According to ML-r²SCAN+rVV10, I-42d CdSnAs2(110) on F-43m BeS(111)A, fit 4 (remark: this method failed a lab check) has an ideal work of separation of 0.53 J m⁻².
At the ML-r²SCAN+rVV10 level, cubic CsF(100) on a cubic PbS(111) substrate (remark: this method failed a lab check) shows an ideal work of separation of 0.33 J m⁻².
According to ML-r²SCAN+rVV10, cubic ZrO2(111) on a Na2PtSe2(001) [Immm] substrate (remark: this method failed a lab check) has an ideal work of separation of 0.42 J m⁻².
At the ML-r²SCAN+rVV10 level, tetragonal Ni3P(110) on a rhombohedral Bi2Te3(0001) substrate (remark: this method failed a lab check) shows an ideal work of separation of 0.87 J m⁻².
According to ML-r²SCAN+rVV10, zircon-type HfSiO4(101) on a monoclinic Bi2Se3O10(11-1) substrate (remark: this method failed a lab check) has an ideal work of separation of 1.07 J m⁻².
At the ML-r²SCAN+rVV10 level, R3m BaTiO3(11-20) on P63/mmc V2AlC(0001) (remark: this method failed a lab check) shows an ideal work of separation of 2.60 J m⁻².
According to ML-r²SCAN+rVV10, Fm-3m Pt(111) on P63/mmc NiSb(0001) (remark: this method failed a lab check) has an ideal work of separation of 3.82 J m⁻².
At the ML-r²SCAN+rVV10 level, cubic SrS(100) on a MgZrO3(010) [Pnma] substrate (remark: this method failed a lab check) shows an ideal work of separation of 1.20 J m⁻².
According to ML-r²SCAN+rVV10, tetragonal Ti2N(210) on a cubic TiN(100) substrate (remark: this method failed a lab check) has an ideal work of separation of 3.47 J m⁻².
According to ML-r²SCAN+rVV10, B2 TiRe(110) on a tetragonal HgCdTe2(001) [zincblende (100)] substrate (remark: this method failed a lab check) has an ideal work of separation of 2.12 J m⁻².
According to ML-r²SCAN+rVV10, Fm-3m Au(110) on Pmn21 WTe2(001) (remark: this method failed a lab check) has an ideal work of separation of 0.88 J m⁻².
At the ML-r²SCAN+rVV10 level, orthorhombic Cs2Se3(110) on a hexagonal YCuO2(10-10) substrate (remark: this method failed a lab check) shows an ideal work of separation of 0.39 J m⁻².
At the ML-r²SCAN+rVV10 level, Fm-3m Tl2PtCl6(100) on I-42m Zr3GeO8(001) (remark: this method failed a lab check) shows an ideal work of separation of 0.29 J m⁻².
According to ML-r²SCAN+rVV10, monoclinic Al2O3(100) on a D03 Fe3Si(100) substrate (remark: this method failed a lab check) has an ideal work of separation of 1.54 J m⁻².
According to ML-r²SCAN+rVV10, α-BiTaO4(010) on a hexagonal Fe(0001) substrate (remark: this method failed a lab check) has an ideal work of separation of 1.34 J m⁻².
According to ML-r²SCAN+rVV10, P63/mmc V2AlC(0001) on Pa-3 RuTe2(100) (remark: this method failed a lab check) has an ideal work of separation of 3.07 J m⁻².
At the ML-r²SCAN+rVV10 level, C15 LuIr2(111) on an orthorhombic Ca2Ge(100) substrate, coincidence cell 2 (remark: this method failed a lab check) shows an ideal work of separation of 2.64 J m⁻².
At the ML-r²SCAN+rVV10 level, Pm-3m LaCd(100) on P-3m1 BaMg2Sb2(0001) (remark: this method failed a lab check) shows an ideal work of separation of 1.41 J m⁻².
At the ML-r²SCAN+rVV10 level, C2/m TaTe2(20-1) on Fm-3m NdSb(100) (remark: this method failed a lab check) shows an ideal work of separation of 0.53 J m⁻².
According to ML-r²SCAN+rVV10, orthorhombic Ag3Sn(001) on a trigonal MgO2H2(0001) substrate (remark: this method failed a lab check) has an ideal work of separation of 0.34 J m⁻².
At the ML-r²SCAN+rVV10 level, B27-TiB(210) on an orthorhombic SrZrO3(010) substrate, coincidence cell 4 (remark: this method failed a lab check) shows an ideal work of separation of 2.09 J m⁻².
At the ML-r²SCAN+rVV10 level, orthorhombic ScSi(001) on an orthorhombic InGaN2(010) [wurtzite (10-10)] substrate (remark: this method failed a lab check) shows an ideal work of separation of 2.29 J m⁻².
At the ML-r²SCAN+rVV10 level, cubic LaS(100) on an orthorhombic Sb2S3(100) substrate (remark: this method failed a lab check) shows an ideal work of separation of 1.17 J m⁻².
At the ML-r²SCAN+rVV10 level, body-centered tetragonal In(001) on a hexagonal Hf3Al3C5(0001) substrate (remark: this method failed a lab check) shows an ideal work of separation of 1.96 J m⁻².